# Output of a DFT surrogate for materials that may not exist (not simulated directly)

According to ML-r2SCAN+rVV10, melt-quenched amorphous 42ZnO–28SnO2–26ZrO2–4MgO (mol%) (remark: a learned potential made the glass) has a tensile modulus of 118 GPa.
According to ML-r2SCAN, a film of VCoSi on BP(001) has an interfacial energy σ of 2.0 J/m^2.